# Neural-network predictions for materials that may not exist

Ag2AsPS4 (space group P1) | ML-r²SCAN shifted to the HSE06 gap + SOC | birefringence at 589 nm 0.34